# Values estimated by a neural network for possibly hypothetical materials

| crystal | method | remark | result |
|---|---|---|---|
| film of a-Ge0.6Ba0.4O1.6 on GaN | ML-r2SCAN with hybrid band edges | a learned potential made the glass; this method failed a lab check | conduction-band offset ΔEc (Ge0.6Ba0.4O1.6 relative to GaN) 1.29 eV |
| film of a-Nd0.6Ti0.4O1.7 on 4H-SiC | ML-r2SCAN with hybrid band edges | a learned potential made the glass; this method failed a lab check; 4f levels left out | conduction-band offset ΔEc (Nd0.6Ti0.4O1.7 relative to 4H-SiC) 0.01 eV |
| film of a-Al0.8Tm0.2O1.5 on 4H-SiC | ML-r2SCAN with hybrid band edges | a learned potential made the glass; this method failed a lab check; 4f levels left out | conduction-band offset ΔEc (Al0.8Tm0.2O1.5 relative to 4H-SiC) 0.90 eV |
| film of a-Ti0.7Si0.3O1.22N0.52 on GaN | ML-r2SCAN with hybrid band edges | a learned potential made the glass; this method failed a lab check | conduction-band offset ΔEc (Ti0.7Si0.3O1.22N0.52 relative to GaN) 0.69 eV |
| film of a-Ge0.5Si0.5O1.22N0.52 on 4H-SiC | ML-r2SCAN with hybrid band edges | a learned potential made the glass; this method failed a lab check | conduction-band offset ΔEc (Ge0.5Si0.5O1.22N0.52 relative to 4H-SiC) 0.98 eV |
| film of a-La0.6Lu0.4O0.91N0.39 on 4H-SiC | ML-r2SCAN with hybrid band edges | a learned potential made the glass; this method failed a lab check | conduction-band offset ΔEc (La0.6Lu0.4O0.91N0.39 relative to 4H-SiC) -0.30 eV |
| film of a-La2Hf2O7 on 1L MoSe2 | ML-r2SCAN with hybrid band edges | a learned potential made the glass; this method failed a lab check | conduction-band offset ΔEc (La2Hf2O7 relative to MoSe2) 2.99 eV |
| film of a-Zr0.8Si0.2O1.2 on GaN | ML-r2SCAN with hybrid band edges | a learned potential made the glass; this method failed a lab check | conduction-band offset ΔEc (Zr0.8Si0.2O1.2 relative to GaN) 1.41 eV |
| film of a-Ga2Zr2O7 on 1L WS2 | ML-r2SCAN with hybrid band edges | a learned potential made the glass; this method failed a lab check | conduction-band offset ΔEc (Ga2Zr2O7 relative to WS2) 1.09 eV |
| amorphous Zr0.6Ti0.4O2 on monolayer WS2 | ML-r2SCAN with hybrid band edges | a learned potential made the glass; this method failed a lab check | conduction-band offset ΔEc (Zr0.6Ti0.4O2 relative to WS2) 0.71 eV |
| film of a-Al0.7Si0.3O1.65 on InAs | ML-r2SCAN with hybrid band edges | a learned potential made the glass; this method failed a lab check | conduction-band offset ΔEc (Al0.7Si0.3O1.65 relative to InAs) 4.17 eV |
| film of a-Ta0.7In0.3O2.2 on 1L MoS2 | ML-r2SCAN with hybrid band edges | a learned potential made the glass; this method failed a lab check | conduction-band offset ΔEc (Ta0.7In0.3O2.2 relative to MoS2) 1.11 eV |
| film of a-Ta0.8Si0.2O2.4 on GaN | ML-r2SCAN with hybrid band edges | a learned potential made the glass; this method failed a lab check | conduction-band offset ΔEc (Ta0.8Si0.2O2.4 relative to GaN) 1.43 eV |
| film of a-Y0.6Dy0.4O1.29N0.14 on 4H-SiC | ML-r2SCAN with hybrid band edges | a learned potential made the glass; this method failed a lab check; 4f levels left out | conduction-band offset ΔEc (Y0.6Dy0.4O1.29N0.14 relative to 4H-SiC) -0.09 eV |
| amorphous Si0.8Ga0.2O1.9 on GaP | ML-r2SCAN with hybrid band edges | a learned potential made the glass; this method failed a lab check | conduction-band offset ΔEc (Si0.8Ga0.2O1.9 relative to GaP) 2.32 eV |
| film of a-Ti0.6Sc0.4O1.8 on SiGe3 | ML-r2SCAN with hybrid band edges | a learned potential made the glass; this method failed a lab check | conduction-band offset ΔEc (Ti0.6Sc0.4O1.8 relative to SiGe3) 1.12 eV |
| film of a-Si0.6Al0.4O0.72P0.72 on SiGe3 | ML-r2SCAN with hybrid band edges | a learned potential made the glass; this method failed a lab check | conduction-band offset ΔEc (Si0.6Al0.4O0.72P0.72 relative to SiGe3) 2.07 eV |
| film of a-Tm0.8Hf0.2O1.6 on 4H-SiC | ML-r2SCAN with hybrid band edges | a learned potential made the glass; this method failed a lab check; 4f levels left out | conduction-band offset ΔEc (Tm0.8Hf0.2O1.6 relative to 4H-SiC) 0.20 eV |
| film of a-Pr0.7Be0.3O1.35 on 1L MoS2 | ML-r2SCAN with hybrid band edges | a learned potential made the glass; this method failed a lab check; 4f levels left out | conduction-band offset ΔEc (Pr0.7Be0.3O1.35 relative to MoS2) 3.68 eV |
| film of a-Ta0.7P0.3O2.5 on 1L MoTe2 | ML-r2SCAN with hybrid band edges | a learned potential made the glass; this method failed a lab check | conduction-band offset ΔEc (Ta0.7P0.3O2.5 relative to MoTe2) 0.33 eV |
| film of a-In0.6Sc0.4S1.5 on GaN | ML-r2SCAN with hybrid band edges | a learned potential made the glass; this method failed a lab check | conduction-band offset ΔEc (In0.6Sc0.4S1.5 relative to GaN) 0.64 eV |
| amorphous Tb2O3 on monolayer MoSe2 | ML-r2SCAN with hybrid band edges | a learned potential made the glass; this method failed a lab check; 4f levels left out | conduction-band offset ΔEc (Tb2O3 relative to MoSe2) 2.83 eV |
| film of a-Zr0.6Al0.4O1.1N0.47 on Si3Ge | ML-r2SCAN with hybrid band edges | a learned potential made the glass; this method failed a lab check | conduction-band offset ΔEc (Zr0.6Al0.4O1.1N0.47 relative to Si3Ge) 1.04 eV |
| film of a-Nd0.6Sc0.4O1.5 on 4H-SiC | ML-r2SCAN with hybrid band edges | a learned potential made the glass; this method failed a lab check; 4f levels left out | conduction-band offset ΔEc (Nd0.6Sc0.4O1.5 relative to 4H-SiC) 0.11 eV |
| film of a-Si0.6Be0.4O2 on 1L WSe2 | ML-r2SCAN with hybrid band edges | a learned potential made the glass; this method failed a lab check | conduction-band offset ΔEc (Si0.6Be0.4O2 relative to WSe2) 2.25 eV |
| film of a-Y0.6Tb0.4O1.5 on 4H-SiC | ML-r2SCAN with hybrid band edges | a learned potential made the glass; this method failed a lab check; 4f levels left out | conduction-band offset ΔEc (Y0.6Tb0.4O1.5 relative to 4H-SiC) -0.18 eV |
| film of a-Ba0.8Be0.2O on SiGe | ML-r2SCAN with hybrid band edges | a learned potential made the glass; this method failed a lab check | conduction-band offset ΔEc (Ba0.8Be0.2O1 relative to SiGe) 1.33 eV |
| film of a-Sm0.7La0.3O1.5 on 1L MoS2 | ML-r2SCAN with hybrid band edges | a learned potential made the glass; this method failed a lab check; 4f levels left out | conduction-band offset ΔEc (Sm0.7La0.3O1.5 relative to MoS2) 3.44 eV |
| film of a-Pr0.8B0.2O1.5 on 4H-SiC | ML-r2SCAN with hybrid band edges | a learned potential made the glass; this method failed a lab check; 4f levels left out | conduction-band offset ΔEc (Pr0.8B0.2O1.5 relative to 4H-SiC) 0.31 eV |
| film of a-TbO2 on InP | ML-r2SCAN with hybrid band edges | a learned potential made the glass; this method failed a lab check; 4f levels left out | conduction-band offset ΔEc (TbO2 relative to InP) 2.40 eV |
| film of a-Hf0.5Ge0.5O1.45N0.36 on GaN | ML-r2SCAN with hybrid band edges | a learned potential made the glass; this method failed a lab check | conduction-band offset ΔEc (Hf0.5Ge0.5O1.45N0.36 relative to GaN) 1.31 eV |
| film of a-La2O3 on InGaAs2 | ML-r2SCAN with hybrid band edges, after melting in r2SCAN | this method failed a lab check | conduction-band offset ΔEc (La2O3 relative to InGaAs2) 2.70 eV |